Properties predicted by machine learning for known or invented materials (not first-principles results).

Within ML-r²SCAN+U, Cd2Ge3O8(100) (#12) (from the bulk band edges) is found to have an E_vac − E_VBM of 5.5 eV.

Na6CoCl8(02-21) (#166) (from the bulk band edges) was studied in ML-HSE06, where its E_vac − E_VBM equals 7.0 eV.